# Values estimated by a neural network for known or invented materials (not calculations)

- Nb₂BaO₄ in Cmm2, point defect Kᵢ: an ML model of the study of a defect (r2SCAN, against HSE06's band edges) (remark: further charges may be stable) formation energy of the defect with the Fermi level at mid-gap, under growth conditions that favour it 4.80 eV
- ordered ZnTe₀.₅Se₀.₅ in I-42d, point defect Mn_{Zn}, under the most favorable growth conditions for the defect: ML-r2SCAN+rVV10 with HSE06 band edges (remark: further charges may be stable) formation energy for EF in the middle of the band gap 0.05 eV
- ordered Hf₂Ni₂GaSb₀.₅As₀.₅ in I-42m, point defect Ni_{Ga}: an ML model of the study of a defect (r2SCAN, against HSE06's band edges) (remark: further charges may be stable) formation energy of the defect with the Fermi level at mid-gap, under growth conditions that favour it 2.33 eV
- CaSc2S4 in Pnma, Zr on Sc's site, in the growth that favours it most: ML-r2SCAN with HSE06 band edges (remark: further charges may be stable) formation energy for EF in the middle of the band gap -0.55 eV
- MgZn2Te2Se in P3m1, interstitial As: an ML model of the study of a defect (r2SCAN+rVV10, against HSE06's band edges) (remark: further charges may be stable) formation energy of the defect with the Fermi level at mid-gap, under growth conditions that favour it 2.47 eV
- LiCa₂C₃H in P4/mbm, point defect V_{Li}, under the most favorable growth conditions for the defect: ML-r2SCAN with HSE06 band edges (remark: further charges may be stable) formation energy for EF in the middle of the band gap 0.00 eV
- Na₃BMo₅O₁₈ in P-1, point defect V_{O}, under the most favorable growth conditions for the defect: ML-r2SCAN with HSE06 band edges (remark: further charges may be stable) formation energy for EF in the middle of the band gap 0.02 eV
- Mg2CdSeS2 in Cmc21, interstitial Fe: an ML model of the study of a defect (r2SCAN+rVV10, against HSE06's band edges) (remark: further charges may be stable) formation energy of the defect with the Fermi level at mid-gap, under growth conditions that favour it 1.86 eV
- chalcopyrite AlLiTe₂, point defect V_{Li}, under the most favorable growth conditions for the defect: ML-r2SCAN+rVV10 with HSE06 band edges (remark: further charges may be stable) formation energy for EF in the middle of the band gap -0.01 eV
- Ge7Si25 in P1, N on Ge's site, in the growth that favours it most: ML-r2SCAN with HSE06 band edges (remark: further charges may be stable) formation energy for EF in the middle of the band gap 3.70 eV
- Sc2GeO5 in C2/c, Cu on Sc's site: an ML model of the study of a defect (r2SCAN, against HSE06's band edges) (remark: further charges may be stable) formation energy of the defect with the Fermi level at mid-gap, under growth conditions that favour it 0.67 eV
- SrSiN₂ in P2₁/c, point defect B_{Si}, under the most favorable growth conditions for the defect: ML-r2SCAN with HSE06 band edges (remark: further charges may be stable) formation energy for EF in the middle of the band gap 1.54 eV
- SrO in Fm-3m, point defect La_{Sr}, under the most favorable growth conditions for the defect: ML-r2SCAN with HSE06 band edges (remark: further charges may be stable) formation energy for EF in the middle of the band gap -1.66 eV
- GaSbO₄ in P3₁21, point defect Nᵢ, under the most favorable growth conditions for the defect: ML-r2SCAN with HSE06 band edges (remark: further charges may be stable) formation energy for EF in the middle of the band gap 4.82 eV
- Sn₃MnS₆ in P2₁/m, point defect Hᵢ: an ML model of the study of a defect (r2SCAN+rVV10, against HSE06's band edges) (remark: further charges may be stable) formation energy of the defect with the Fermi level at mid-gap, under growth conditions that favour it 0.84 eV
- TiRhCoSe₄ in Cm, point defect Coᵢ, under the most favorable growth conditions for the defect: ML-r2SCAN with HSE06 band edges (remark: further charges may be stable) formation energy for EF in the middle of the band gap 1.02 eV